Machine-learning estimates, not calculations

{"formula": "Ta3B2(110)/TaB(001) interface", "xc": "surrogate r2SCAN+rVV10", "work of separation [J/m²]": 6.14}